Surrogate-model predictions

When vanadium diffusing interstitially in 4H-SiC (P6_3mc) (neutral charge state) is calculated with ML-r²SCAN, the migration barrier is 2.78 eV.